| Compound | Space group | Case | Theory | Remark | Result |
|---|---|---|---|---|---|
| Ga2AgNi8 | C2/m | (1 0 0) surface | ML-r²SCAN | - | direction-averaged surface stress (tensile positive) 2.12 N/m |
| Sb3O4Br | P21/c | temperature: 300 K | ML-r²SCAN | - | frequency at 90% cumulative lattice thermal conductivity 282 cm⁻¹ |
| Zn2HgSe3 | Cc | - | ML-r²SCAN | - | highest electromechanical coupling k² in the thickness-shear mode 0.7 % |
| CaCo2Ta2O8 | R-3 | - | ML-r2SCAN+U and HSE06 | - | ionic dielectric constant ε_ion 9.1 |
| Ni2CoRh3P6O24 | Pmc21 | - | ML-r2SCAN+U | - | K/G 1.77 |
| Ag3Ga2MnLiS7 | P21/c | temperature: 300 K | ML-r²SCAN | - | median phonon mean free path for heat conduction 12.0 nm |
| P8H16Br4S2Te | P21/c | - | ML-r2SCAN + spin-orbit coupling | - | conduction-band spin splitting Δc 0.0 meV |
| Mn5Sc3Ce | Amm2 | - | ML-r²SCAN | - | imaginary part of the dielectric constant due to interband transitions at 0.75 eV 45.4 |
| ZnScZr | P63/mmc | - | ML-r²SCAN | - | imaginary part of the dielectric constant due to interband transitions at 1.5 eV 24.4 |
| Ca2IrNbO6 | P21/c | - | ML-r²SCAN | - | VB1–VB2 splitting in the spin channel of the VBM 0.001 eV |
| C12H8As8 | P-1 | - | ML-r2SCAN+rVV10 shifted to the HSE06 gap | - | Abbe coefficient 8.7 |
| ordered Hf0.5Ti0.5Al0.5Ga0.5 | I-4m2 | - | ML-r²SCAN | - | highest plasma frequency ωp in any direction 4.47 eV |
| Ag2PaNa4BS7 | P2/m | - | ML-r²SCAN | - | mean atomic volume 21.6 Å³/atom |
| NiSrO2 | P3121 | - | ML-r²SCAN | - | bandgap (r2SCAN, SOC not included) 1.32 eV |
| YCr5Te8As2S5 | P1 | - | ML-r²SCAN | - | hole density-of-states effective mass 1.89 m₀ |
| Y3Zn8Cr4Ru11 | F-43m | - | ML-r²SCAN | - | R at λ = 633 nm 62.6 % |
| Ba2WGa3 | Fmmm | - | ML-r²SCAN | - | Im(ε) at 633 nm 14.0 |
| Ge(110)/tetragonal HfO2(100) interface | - | - | ML-r2SCAN+rVV10 with HSE06 band edges | - | conduction-band edge of Ge above that of HfO2 -1.34 eV |
| Ca3Be12NbHg15Pd3 | P-42m | - | ML-r²SCAN | - | estimated band gap with SOC 0.00 eV |
| K4SiSe4 | P1 | - | ML-r²SCAN | - | hole polaron coupling constant (Froehlich alpha) 6.5 |
| Sr2In2O5(100)/Na2PtO2(010) interface | - | - | ML-r2SCAN+rVV10 | - | interface dipole 1.53 eV |
| KYSiCl6 | P312 | - | ML-r2SCAN + spin-orbit coupling | - | coefficient α of the SOC-induced valence-band spin splitting 0.0630 eV Å |
| ScSiTe3 | P-1 | - | ML-r2SCAN+rVV10 | - | energy of cohesion 4.09 eV/atom |
| RhVNb14 | I4/m | - | ML-r²SCAN | - | imaginary part of the dielectric constant due to interband transitions at 1.25 eV 36.7 |
| Ga4BeAs4S | R3m | - | ML-r²SCAN | - | hole effective mass mh* in the (001) plane 0.287 m₀ |
| Ba4SiCl4 | C2/m | - | ML-HSE06 | - | estimated direct band gap with SOC 0.83 eV |
| Pnma Nb2C(100) on R-3m AgInO2(01-12) | - | - | ML-r2SCAN+rVV10 with HSE06 band edges | this method failed a lab check | p-type barrier height 1.77 eV |
| WAsB | Pnma | - | ML-r²SCAN | - | inverse volume compressibility 210 GPa |
| CaCN2 | R-3m | (01-15) surface, from the bulk band edges | ML-r²SCAN | - | E_vac − E_CBM 0.99 eV |
| GaHfSc2C | P4/mmm | - | ML-r²SCAN | - | highest plasma frequency ωp in any direction 3.51 eV |
| AgZn3Sr4 | P4/mmm | - | ML-r²SCAN | - | R at λ = 650 nm 54.5 % |
| Be2Mg3Na2Si4C3 | P-1 | - | ML-r²SCAN | - | effective mass of electrons along the crystallographic c axis 0.93 m₀ |